Approximate values from a learned model for real and hypothetical materials:

Formula & Symmetry & System & Functional & Remark & Result \\
\hline
amorphous Al0.8Sm0.2O1.5 on monolayer WSe2 & - & - & ML-r²SCAN with hybrid band edges & a learned potential made the glass; this method failed a lab check; 4f levels left out & band offset CBM(Al0.8Sm0.2O1.5) − CBM(WSe2) 1.8 eV \\
trigonal Pd7Ir2(01-11) surface & P-3m1, no. 164 & - & ML-r²SCAN+rVV10 & - & surface formation energy 2.2 J/m^2 \\
Fd-3m TiW(100) [bcc (100)] contact on Cmcm BaZnOS(010) & - & - & ML-r²SCAN+rVV10 with HSE06 band edges & this method failed a lab check & n-type barrier height 0.5 eV \\
La3Hf2Co2B2Pd2Ru5 & Amm2 & - & ML-PBEsol & - & predicted band gap 0.0 eV \\
monoclinic BaCaCu4Ge6 & Pc, no. 7 & - & ML-r2SCAN & - & B0 77 GPa \\
film of crystalline NbWC2 on HfO2 & - & - & ML-r2SCAN & a learned potential made the glass & unrelaxed work of separation 1.6 J/m^2 \\
Na2TlAsS4 & Pmma & S vacancy & ML-DD-RSH-CAM & further charges may be stable & trap level Et − Ev (0/−) 2.6 eV \\
triclinic Sb8LiSi7O28 & P1, no. 1 & - & ML-HSE06 & - & predicted band gap 0.8 eV \\
Cu host with Sc solute at T = 450 K & - & - & ML-r2SCAN & - & Gibbs free energy of grain boundary segregation -0.9 eV \\
β-Ga0.75Al1.25O3/β-Ga2O3, strained to β-AlIn0.25Ga0.75O3 (−201) & - & - & an ML model of a dielectric-dependent hybrid + spin-orbit coupling & this method failed a lab check & band offset VBM(β-Al1.25Ga0.75O3) − VBM(β-Ga2O3) -0.3 eV \\
trigonal LuOsPd & P3, no. 143 & - & ML-r2SCAN & - & B0 172 GPa \\
amorphous Si0.64La0.3Zn0.06O1.79 & - & - & ML-r²SCAN+rVV10 & a learned potential made the glass & E_form -3.2 eV per atom \\
Cu(111)/tetragonal zirconia-type ZrO2(001) interface & - & - & ML-r²SCAN+rVV10 with HSE06 band edges & - & n-type barrier height 1.2 eV \\
hexagonal Nb2MoB6 & P63/mmc, no. 194 & - & ML-r2SCAN & - & formation enthalpy -0.6 eV per atom \\
cubic RbNbO3(211) surface & - & - & ML-r²SCAN+rVV10 & - & IP 6.2 eV \\
trigonal Ba3ZnFe2O9(01-12) surface & P-3m1, no. 164 & - & ML-RPBE & - & DFT (RPBE) adsorption energy for H* -1.7 eV \\
CaZrO3/Ag0.5K0.5NbO3, strained to Ca0.5Pb0.5Zr0.5Ge0.5O3 (001) & - & - & an ML model of a dielectric-dependent hybrid + spin-orbit coupling & this method failed a lab check & band offset CBM(K0.5Ag0.5NbO3) − CBM(CaZrO3) -2.7 eV \\
Au(001)/ZrSi(210) interface & - & - & ML-r²SCAN+rVV10 & this method failed a lab check & work of separation (WoS) 2.8 J/m^2 \\
Y4ZrNi25 & P41212 & (110) surface & ML-r2SCAN & - & r²SCAN adsorption energy of CH3 -0.2 eV \\
Al0.9375Ga0.0625As0.125Sb0.875/InAs0.875Sb0.125 on InAs(001) & - & - & ML-HSE06 + spin-orbit coupling & this method failed a lab check & band offset VBM(Al0.9375Ga0.0625As0.125Sb0.875) − VBM(InAs0.875Sb0.125) 0.0 eV \\
amorphous Si0.64B0.16H0.15O0.05 (density 2.380 g/cm³) & - & - & ML-r²SCAN+rVV10 & a learned potential made the glass & E_form 0.1 eV per atom \\
cubic BaSe & Fm-3m, no. 225 & barium vacancy (V_Ba) diffusion, ion charge: 2, path: the easiest & ML-r²SCAN+rVV10 on a learned potential's paths & - & diffusion barrier 1.8 eV \\
ZrCu5 deposited on Ge(110) & - & - & ML-r²SCAN with HSE06 band edges & this method failed a lab check & n-type barrier height 0.4 eV \\
tetragonal ZrO2 & P4/n, no. 85 & N_O & ML-r²SCAN with HSE06 band edges & further charges may be stable & trap level Et − Ev (0/−) 2.0 eV \\
tetragonal ErCu2NiGe2Rh2 & P-4, no. 81 & Ge–Rh antisite pair, charge: 0 & ML-r2SCAN & - & formation energy of a close antisite pair 1.2 eV \\
rhombohedral ZnGe(BO3)2 & R-3, no. 148 & V_Zn (q = 0), Zn-rich & ML-r2SCAN & - & ΔEf 7.9 eV \\
monoclinic Ca3GePd2Pt & P2, no. 3 & - & ML-r2SCAN & - & direction-averaged coefficient of linear thermal expansion (CLTE) at 300 K 14 ×10⁻⁶ K⁻¹ \\
Sr2CaSe3 & P-3m1 & - & ML-r²SCAN+rVV10 & without LO-TO splitting & highest phonon wavenumber at q = 0 (without LO–TO splitting) 230 cm-1 \\
trigonal Al3RhTe6(10-12) surface & P-31c, no. 163 & - & ML-r²SCAN+rVV10 & - & surface formation energy 0.4 J/m^2 \\
orthorhombic La8Y8MgN6O5 & Pmn21, no. 31 & - & ML-r2SCAN & - & bare plasma frequency ωpl 2.3 eV \\
Ca3GaSn2As3 & Pnma & - & ML-r²SCAN+rVV10 & - & B0 49 GPa \\
monoclinic Ra2Be2Ge4AsP6N & P21/c, no. 14 & - & ML-r²SCAN+rVV10 & - & predicted band gap 0.9 eV \\